Estimates, from a fitted model

Columns: ML-estimated E_g [electron volts]; ML-estimated high-frequency relative permittivity; ML-estimated volume per atom [Å³]; ML-estimated energy of formation [eV atom⁻¹]
CdHg₂Se₃, 0.56, 9.4, 28.3, -0.38
Cs₃Bi₁.₀₆Sb₀.₉₄Br₉, 2.39, 4.41, 38.5, -1.32
CrSi1.9As0.1 [P6222], 0.43, 27.2, 12.26, -0.29
EuGa₁.₉₂In₀.₀₈Se₄, 2.20, 5.9, 26.3, -1.25
K₃Zn(GaO₂)₅, 4.04, 2.84, 14.56, -2.17
NiEu₀.₇₅Zn₀.₂₅O₂, 1.56, 6.0, 12.08, -2.17
Sr0.97Ca0.03V2O10 [P-1], 2.29, 3.37, 15.64, -1.83
La₀.₄₄Ce₀.₅₆GdO₃, 3.02, 4.12, 15.36, -3.79
HoV₃Se₆, 0.33, 13.0, 20.2, -1.18
Ti0.0216Zr0.0014Cr2.002Se3, 0.75, 12.8, 19.57, -0.71
CsAlP₂Se₆, 2.56, 5.2, 29.1, -0.70
CsSr2Nb2.8Ta0.2O10, 3.40, 4.27, 14.75, -3.04
SrCu2SnO4, 1.89, 4.30, 14.54, -1.70
SnSc₂Se₄, 1.04, 10.0, 24.5, -1.43
Tb₄Si(SeO)₄, 2.02, 5.8, 18.52, -2.85
trigonal Li₂CeSb₂ [P3̄m1], 0.47, 12.3, 25.3, -0.93
K2NiAu2F10, 2.95, 2.35, 15.53, -1.90
cubic Cs₂MnSn₃S₈ [Fd3̄m], 2.06, 4.98, 28.1, -0.89
Rb₃GeTe₃, 1.86, 4.91, 40.4, -0.95
Cs₂Dy₀.₈₈AgBi₀.₁₂Br₆, 3.21, 3.53, 35.4, -1.77
Pb₀.₅₈₉Cd₀.₂₉₂Sr₀.₀₉₅₂Ca₀.₀₂₃₈F₂, 5.42, 2.93, 15.47, -2.57
Ba₃H₂Cl₄, 5.40, 3.27, 25.6, -2.22
Al₁.₄Ga₀.₆O₃, 7.17, 3.17, 9.09, -3.11
tetragonal Al₁.₅Ga₀.₅HgSe₄ [I4̄], 2.33, 6.5, 25.1, -0.78
Fe(NCO)₂, 3.38, 3.23, 13.02, -0.57
LuYO₃, 5.89, 3.74, 13.97, -3.92
Ca₂Zn₀.₂Cd₀.₈Se₂Cl₂, 3.10, 4.16, 26.1, -1.98
Sr2AlBiS5, 2.27, 5.9, 24.5, -1.55
Na₁.₀₂Li₀.₉₈IrO₃, 0.29, 9.8, 10.37, -1.51
cubic Tl₂.₈₅K₀.₁₅SbS₃ [P2₁3], 1.80, 8.8, 27.7, -0.40
Si₁.₅₇Ti₀.₄₃O₄, 4.83, 2.68, 13.40, -3.11
Tl₂W₂Se₂O₁₁, 3.52, 4.25, 15.77, -1.50